ML estimates for materials that may not exist (not first-principles results).

Task: estimate the ML-r²SCAN+U result for K3Rb3Cr2F12 [P1].
Answer: effective mass of electrons 13 m_0

Task: estimate the ML-r²SCAN+rVV10 result for Pnma PtGe(101) on Fd-3m Pd13Te3(111) (remark: this method failed a lab check).
Answer: interface separation energy 3.0 J m⁻²

Task: estimate the ML-r²SCAN+rVV10 result for a (100)-oriented Sb2TeS2 surface [C2/m].
Answer: E_vac − E_VBM 5.3 eV

Task: estimate the ML-HSE06+SOC result for the Ga0.25Al0.75P/Ge0.21875Si0.78125 interface, (110) orientation, at the in-plane lattice constant of Si0.21875Ge0.78125 (remark: this method failed a lab check).
Answer: electron barrier from Al0.75Ga0.25P into Si0.78125Ge0.21875 -0.1 eV

Task: estimate the ML-r2SCAN meta-GGA result for amorphous strontium silicon oxynitride (Sr0.52Si0.48O0.935N0.364) (remark: a learned potential made the glass).
Answer: formation energy per atom (ΔE_f) -2.6 eV per atom

Q: What does ML-r2SCAN meta-GGA give for Zr on amorphous Al2O3 with 7 O/nm² between them (remark: a learned potential made the glass)?
A: The unrelaxed W_sep is 2.5 J m⁻².

Q: What does ML-r²SCAN+rVV10 with HSE06 band edges give for tetragonal PtS(110) deposited on cubic In2O3(110)?
A: The hole barrier from PtS into In2O3 is 2.0 eV.

Task: estimate the ML-r2SCAN meta-GGA result for PtNi6Zn2Ca6 [I-43d].
Answer: plasma energy 2.5 eV

Q: What does ML-r²SCAN+rVV10 give for a (010)-oriented ordered Cd0.25Zn0.75S surface [Pmn21]?
A: The surface energy γ is 0.6 J m⁻².

Task: estimate the ML-HSE06+SOC result for In0.875Ga0.125As/In0.1875Al0.8125As0.5Sb0.5 on GaAs(001) (remark: this method failed a lab check).
Answer: hole barrier from In0.875Ga0.125As into In0.1875Al0.8125As0.5Sb0.5 -0.1 eV

Q: What does ML-r2SCAN meta-GGA give for a (103)-oriented GaBe2CuFe2 surface [P4/mmm]?
A: The WF is 4.7 eV.

Task: estimate the ML-r2SCAN meta-GGA result for AuCaGe4 [Cccm].
Answer: ΔE_f -0.2 eV per atom